Every entry in this file is a machine-learned estimate of what the listed functional would return, not a calculated or measured result. Some random noise has been added.

Within ML-predicted r2SCAN meta-GGA, the work of adhesion (energy per area to part the interface into relaxed surfaces, leaving the impurity where the energy is lower) for Pd(001) on fluorite-structured CdF₂(111) with 11.2 C atoms per square nanometre trapped beneath the film (remark: not checked against measurements) comes to about 0.2 J/m^2.
Within ML-predicted r²SCAN+rVV10, the work of separation for Pd(111) in contact with wolframite-structured ZnWO₄(010) across an interface containing 6.6e14 S atoms per square centimetre (remark: this method failed a lab check: a work of adhesion's change between two substrates) comes to about 0.4 J/m^2.
ML-predicted r2SCAN meta-GGA predicts the relaxed work of separation (impurity left on the energetically preferred surface) for Mo(110) on V-terminated A15-structured V₃Si(001) with 5.7 atoms of C per square nanometre where the two meet (remark: not checked against measurements) to be 3.9 J/m^2.
For the interstitial trapping energy of interstitial Na trapped by a vacancy whose nearest neighbours include one Se in diamond-cubic germanium (remark: all defects neutral), ML-predicted HSE06 hybrid DFT yields 1.73 eV.
For Ga(010) bonded to bixbyite-structured Y₂O₃(110) with Ti at an areal density of 8.8 nm^-2 in between (remark: this method failed a lab check: a work of adhesion's change between two substrates), the film-substrate work of separation (including relaxation, with the impurity remaining on the surface where it is more stable) at the ML-predicted r²SCAN+rVV10 level of theory is 2.26 J/m^2.
The predicted interstitial-to-cluster binding energy for the defect in diamond-cubic Ge (Fd-3m) made by adding interstitial Al to the vacancy-dopant cluster Se4V (remark: all defects neutral), using ML-predicted HSE06 hybrid DFT, is 2.0 eV.
Q: What is the ML-predicted r2SCAN meta-GGA relaxed work of separation (impurity left on the energetically preferred surface) for the Mo(110)-on-rock salt-structured LiF(001) interface carrying 9.5e14 H atoms per square centimetre (remark: not checked against measurements)? A: 0.0 J/m^2.
Based on ML-predicted HSE06 hybrid DFT, the interstitial-to-cluster binding energy for an extra vanadium atom between lattice sites held at a vacancy with three Mg on neighbouring lattice sites in diamond-cubic Ge (Fd-3m) (remark: all defects neutral) is estimated at about 2.9 eV.
The short answer is that the ML-predicted HSE06 hybrid DFT pair binding energy (neutral pair from neutral constituents, positive = bound) for a nearest-neighbor Moᵢ–Bᵢ pair in cubic AsB is about 1.7 eV.
Within the ML-predicted HSE06 hybrid DFT approximation, the pair binding energy for neutral pair from neutral constituents (positive if bound) for the Cr_{i}–Bi_{O} pair in wurtzite BeO takes the value 4.9 eV.
Using ML-predicted HSE06 hybrid DFT, we find that the binding energy of the added interstitial for a single Li interstitial added to a vacancy decorated with two C on adjacent substitutional sites in diamond-cubic germanium (remark: all defects neutral) is 2.7 eV.
Note on the dopant-decorated vacancy SnB3V in α-Ge: full dissociation energy (cost of separating the cluster into a vacancy and individual dopants, all neutral) with ML-predicted HSE06 hybrid DFT is 1.2 eV.
Result for a vacancy of Ge next to Fe on Si's site in zinc-blende SiGe (F-43m, an ordered alloy), ML-predicted HSE06 hybrid DFT level, E_bind (energy released on pairing) for neutral pair from neutral constituents: 1.9 eV.
Applied to an arsenic–arsenic defect pair (As_O–As_Ga) in InGaZnO4 (P2/m, No. 10, alloy with ordered site occupancy), ML-predicted HSE06 hybrid DFT gives the binding energy E_b (positive if bound) for neutral pair from neutral constituents as 1.9 eV.
Our ML-predicted r2SCAN meta-GGA estimate of the dopant segregation energy (positive if the dopant prefers the semiconductor interior to every interface site) for the F interstitial at the interface of WNi₄ (relaxed from COD 1523560) on Si(111) (remark: an idealized interface) is about -1.3 eV.
